Properties predicted by machine learning for known or invented materials:

Calculations on LaPtAs6 (space group P4/mmm) with ML-r2SCAN yield a plasma frequency of 3.63 eV.

With ML-r2SCAN, we obtain for Sr2CaH18Pt3 (space group P-1) a shear modulus of 15.4 GPa.

Calculations on the Ta3Sb–amorphous SiO2 interface with ML-r2SCAN (remark: a learned potential made the glass) yield a unrelaxed work of separation of 0.45 J/m².

With ML-r2SCAN+U and HSE06, we obtain for KNa2ZnF5 (space group Immm) an electronic permittivity of 1.94.

Calculations on Pb(VF6)F (space group P-1) with ML-r2SCAN and r2SCAN+rVV10 yield a static dielectric constant of 20.6.

Calculations on Ti17Mo16B32C17 (space group P-6m2) with ML-r2SCAN yield an estimated band gap of 0.00 eV.

Calculations on CuPd(110) on Sr-ended SrHfO3(010) (orthorhombic perovskite structure) with ML-r2SCAN+rVV10 with HSE06 band edges yield an electron barrier of 3.03 eV.

Calculations on the AlAs0.3125Sb0.6875–Al0.9375Ga0.0625Sb heterointerface grown on GaSb(001) with ML-HSE06 with spin–orbit coupling (remark: this method failed a lab check) yield an electron barrier from the first layer into the second of 0.22 eV.

Calculations on ZrAs2O7 (space group Pnnm) with ML-r2SCAN yield a mean electron effective mass of 0.69 m_e.

With ML-r2SCAN+rVV10, we obtain for HfSe3(101) [P2_1/m] on top of GaAs(110) [F-43m] (remark: this method failed a lab check) a work of separation of 0.39 J/m².

With ML-r2SCAN and r2SCAN+rVV10, we obtain for RaCa5Ga2Te5S4 (space group P3m1) an electronic permittivity of 6.11.

Calculations on LaAl3Si2 (space group P6/mmm) with ML-r2SCAN yield a plasma frequency of 6.11 eV.

With ML-r2SCAN, we obtain for K2Zr(NH2)6 (space group R-3c) (remark: without LO-TO splitting) a highest zone-center phonon frequency of 3591 cm-1.

Calculations on Al(100) [Fm-3m]/MgPSe3(0001) [R-3] with ML-r2SCAN+rVV10 with HSE06 band edges (remark: this method failed a lab check) yield an electron barrier of 1.37 eV.

With ML-r2SCAN+rVV10, we obtain for P21/m MoTe2(001) on Fm-3m ScAs(100) (remark: this method failed a lab check) a work of separation of 0.44 J/m².

Calculations on V_Ba in RbBa2Sr2Ca2H5S4 (space group C2/m) with ML-r2SCAN with HSE06 band edges (remark: further charges may be stable) yield a transition level above valence band (0/-1) of 1.21 eV.